# Neural-network predictions for materials that may not exist (not calculations)

crystal; space group; method; result
intermetallic SrSc5Zn4; P4/mmm, no. 123; ML-DFT-r2SCAN; shear modulus 36.3 GPa
intermetallic AgAu4Zn8; Pmm2, no. 25; ML-DFT-r2SCAN; estimated E_gap 0.00 eV